ML-r2SCAN meta-GGA gives amorphous Si59Ti41 oxide (remark: a learned potential made the glass) a static relative permittivity of 7.7.
ML-r2SCAN meta-GGA predicts that tetragonal BaAu₂Ge₂ (I4/mmm) has a predicted energy gap of 0.00 eV.
ML-r²SCAN+rVV10 predicts that a (010) slab of monoclinic PdGeAs₂ (P2₁/c) has an E_vac − E_F of 4.94 eV.
ML-r2SCAN meta-GGA gives triclinic LiHgBS₃ (P1̄) an electronic contribution to the dielectric constant from r2SCAN of 5.25.
ML-r²SCAN+rVV10 gives hexagonal PtSb(101̄1) deposited on grossite CaAl₄O₇(110) (remark: this method failed a lab check) a W_sep of 1.26 J m⁻².
ML-r2SCAN meta-GGA predicts that a (010) slab of orthorhombic LiCa₂AlSi₂ (Pmc2₁) has a surface formation energy of 0.84 J m⁻².
ML-r2SCAN meta-GGA predicts that monoclinic Ca₃SeO₆ (P2₁/c) (remark: without LO-TO splitting) has a highest-frequency Γ mode without LO–TO splitting of 729 cm⁻¹.
ML-r²SCAN+U gives CuC2FeO6 (Pnma) an incompressibility of 105 GPa.
ML-r2SCAN meta-GGA gives CaTeO3 (P21) a directionally averaged lattice thermal conductivity κ_l at room temperature for a monoisotopic composition (Peierls–Boltzmann equation, r2SCAN) of 1.00 W m-1 K-1.
ML-r2SCAN meta-GGA gives monoclinic KPaIn₂Br₈Cl₄ (C2/c) an electronic dielectric constant of 3.10.
ML-r²SCAN+rVV10 predicts that triclinic K₂PdWS₄ (P1̄) has a predicted energy gap of 1.17 eV.
ML-r²SCANh predicts that K2(NO2)(NO3) (Ima2) has an E_form of -0.97 eV atom⁻¹.
ML-HSE06 hybrid DFT predicts that trigonal MgCuP (P3m1) has a predicted energy gap of 0.23 eV.
ML-r2SCAN meta-GGA predicts that a-SiO₂/TaO_x/a-HfO₂ (3.6×10¹⁴ Ta atoms/cm² in the interlayer) (remark: a learned potential made the glass; this method failed a lab check; the HfO2 is largely crystalline) has a gate threshold voltage shift of -0.220 V.
ML-r2SCAN meta-GGA gives tetragonal Mg₂IrSn (P4₂/mnm) an incompressibility of 92 GPa.
ML-r²SCAN+U predicts that triclinic SrFeSi₂O₆ (P1) (at 300 K) has a κ_L (isotopically pure) of 2.70 W m-1 K-1.